Ti₂SiN₄ in Pbam, (100) facet
functional: ML-DFT-r2SCAN
work function: 5.67 eV

Pd₅Te₈P₂ in Imm2
functional: ML-r²SCAN+rVV10
formation energy: -0.23 eV per atom

Ti2NiAl3 in P63/mmc
functional: ML-DFT-r2SCAN
shear modulus: 99 GPa

interface between largely disordered CdTi and a-HfO₂
functional: ML-DFT-r2SCAN
remark: a learned potential made the glass
unrelaxed work of separation: 2.80 J/m²

HoGa₂B₂ in Fddd, (012) facet
functional: an ML model of the study of adsorption in HSE06 (starting from r²SCAN's structures)
adsorption energy of CO by HSE06: -1.24 eV

amorphous La43Zr34Hf23 oxide
functional: ML-r²SCAN+rVV10
remark: a learned potential made the glass
density: 6.67 g/cm³

In₀.₁₈₇₅Al₀.₁₂₅Ga₀.₆₈₇₅Sb/In₀.₃₁₂₅Al₀.₆₈₇₅As₀.₅Sb₀.₅ (substrate: GaAs(001))
functional: ML-HSE06 with spin–orbit coupling
remark: this method failed a lab check
electron barrier from the first layer into the second: 0.03 eV

amorphous Hf₂₉.₈P₄.₁O₅₈.₉N₇.₃
functional: ML-r²SCAN+rVV10
remark: a learned potential made the glass
formation energy: -3.35 eV/atom